ML-r²SCAN predicts that BaLaIn$_6$Ga$_6$Rh$_2$ in R3m has a bare intraband plasma frequency ħω_p of 3.67 eV. ML-r²SCAN predicts that DyP in Fm-3m has a bare intraband plasma frequency ħω_p of 2.02 eV.